C12H12F4N2O4 (C2/c)
functional: ML-r2SCAN+rVV10
formation energy: -0.57 eV per atom

Zn5Pd2Hf (I4/mmm)
functional: ML-r2SCAN meta-GGA
formation energy: -0.39 eV per atom